# Estimates from a network trained on simulations for materials that may not exist (not simulated directly)

crystal	space group	method	conduction spin splitting coefficient α [eV Å]
orthorhombic CaNF7	Imma, #74	ML-r²SCAN + spin-orbit coupling	0.000
HgCdSbCl	Pmma	ML-r²SCAN + spin-orbit coupling	0.000
cubic AgSbF6	Ia-3, #206	ML-r²SCAN + spin-orbit coupling	0.000
orthorhombic SnFrCl3	P212121, #19	ML-r²SCAN + spin-orbit coupling	0.255
Na2Ba2Si5O13	P-1	ML-r²SCAN + spin-orbit coupling	0.000
LaRhF6	Fm-3m	ML-r²SCAN + spin-orbit coupling	0.000
BaCeBr6	Cc	ML-r²SCAN + spin-orbit coupling	0.061
triclinic Re4Bi15Te6H15C6O9	P-1, #2	ML-r²SCAN + spin-orbit coupling	0.000
monoclinic SnSrRb2Br6	P21/c, #14	ML-r²SCAN + spin-orbit coupling	0.000
triclinic Sr4O7	P-1, #2	ML-r²SCAN + spin-orbit coupling	0.000
cubic NaSbF6	Ia-3, #206	ML-r²SCAN + spin-orbit coupling	0.000
trigonal TiMgHfLa2O8	P321, #150	ML-r²SCAN + spin-orbit coupling	0.075